formula; symmetry; case; theory; remark; result
LaAu2Zn2; P4/nmm; neutral Au vacancy, Au-rich; ML-DFT-r2SCAN; -; E_f 1.2 eV
Ra₃CoSb₂O₉; P3̄m1, no. 164; calculated at 300 K; ML-r2SCAN+U; -; isotopically pure lattice thermal conductivity 5 W m-1 K-1
Ru₂U₃As; Fmm2, no. 42; (111) surface plane; ML-DFT-r2SCAN; -; WF 3.3 eV
LaGa5; I4/mmm; (103) surface; ML-DFT-r2SCAN; -; surface energy 0.7 J/m^2
Ca₂ZrCo₂Ge₃O₁₂; C2/c, no. 15; -; ML-GW (G₀W₀@r2SCAN); -; estimated E_gap 3.3 eV
Sc₂NiSi₃; Pmmn, no. 59; -; ML-DFT-r2SCAN; -; B0 121 GPa
Nb₄O₅(101) grown on Ge(100); -; -; ML-r2SCAN+rVV10; this method failed a lab check; work of separation W_sep 1.8 J/m^2
K3Al2As3; P21/m; Ni on Al's site; ML-DD-RSH-CAM; further charges may be stable; (1+/0) thermodynamic transition level above the valence band edge 0.0 eV
Cs₂KPu₃O₁₂; R3̄m, no. 166; -; ML-DFT-HSE06; -; estimated E_gap 2.6 eV
Sr₂IrO₅; Pna2₁, no. 33; -; ML-DFT-r2SCAN; -; B0 94 GPa
Hf₃AgN; Cmcm, no. 63; V_N× center, nitrogen chemical potential at its upper limit; ML-DFT-r2SCAN; -; E_f 4.7 eV
a-Si–Al–O (32.2 at.% Si, 1.3 at.% Al and 66.4 at.% O); -; -; ML-DFT-r2SCAN; a learned potential made the glass; energy of formation per atom -2.9 eV per atom
fluorapatite (Ca₅(PO₄)₃F); -; -; ML-DFT-HSE06; -; estimated E_gap 7.4 eV
a-HfO₂ with a largely disordered La₃Ru metal gate; -; -; ML-DFT-r2SCAN; a learned potential made the glass; work of separation with slabs frozen at the interface geometry 3.5 J/m^2
face-centered tetragonal In; -; dilute Cu impurity; ML-DFT-r2SCAN; -; enthalpy of solution from the pure element 0.8 eV
1L ZrS₃/Ni(111); -; -; ML-r2SCAN+rVV10; -; unrelaxed interfacial cleavage energy 2.5 J/m^2
a-Nb–La–Si–O (24.1 at.% Nb, 4.8 at.% La, 1.2 at.% Si and 69.9 at.% O); -; -; ML-r2SCAN with HSE06's shift; "a learned potential made the glass; this method failed a lab check"; estimated Eg (Tauc) 4.3 eV
YB₆(110) grown on IrGe₄(101̄1); -; -; ML-r2SCAN+rVV10; this method failed a lab check; work of separation W_sep 2.1 J/m^2
C₆H₁₂O₂; P1̄, no. 2; Cl_O center; ML-r2SCAN+rVV10 with HSE06 band edges; further charges may be stable; (1+/0) thermodynamic transition level above the valence band edge 2.7 eV
crystalline Ni3Tc on amorphous HfO2 with 7 O/nm² between them; -; -; ML-DFT-r2SCAN; "a learned potential made the glass; this method failed a lab check"; metal gate effective work function 5.5 eV
a-LuN on top of 1L MoTe₂; -; -; ML-r2SCAN with hybrid band edges; "a learned potential made the glass; this method failed a lab check"; conduction-edge offset (LuN relative to MoTe₂) 1.2 eV
NaCuZnTe₂; P3m1, no. 156; (101̄0) surface plane; ML-DFT-r2SCAN; -; surface energy 0.3 J/m^2
Li₂BrI; R3̄m, no. 166; -; ML-DFT-r2SCAN; -; B0 23 GPa
MgCdCu₂Se₂S₂; I4̄2m, no. 121; -; ML-DFT-r2SCAN; -; G-modulus 14 GPa
Fe₅Ge₂Al; P4/mmm, no. 123; (001) surface plane; ML-RPBE; -; adsorption energy of atomic hydrogen at the GGA-RPBE level -0.3 eV
La₄Ag₃In; R3̄m, no. 166; (101̄4) surface plane; ML-DFT-r2SCAN; -; surface energy 0.9 J/m^2
Fddd TiSi2(111) on I4/mmm Ba2ZnN2(001); -; -; ML-r2SCAN+rVV10; this method failed a lab check; work of separation W_sep 1.1 J/m^2
KTi₇CuO₁₅; P2₁2₁2, no. 18; calculated at 300 K; ML-r2SCAN+U; -; isotopically pure lattice thermal conductivity 2.2 W m-1 K-1
TeMnTc₂; Fm3̄m, no. 225; -; ML-DFT-r2SCAN; -; formation energy per atom 0.1 eV per atom
GaN(101̄0)/AuIn₂ interface; -; -; ML-r2SCAN with HSE06 band edges; this method failed a lab check; φBn 1.1 eV
β-Ga₂O₃(001)/PdSi interface; -; -; ML-r2SCAN with HSE06 band edges; this method failed a lab check; φBn 0.5 eV
Sn; I4₁/amd, no. 141; dilute Sc impurity; ML-DFT-r2SCAN; -; enthalpy of solution from the pure element -0.6 eV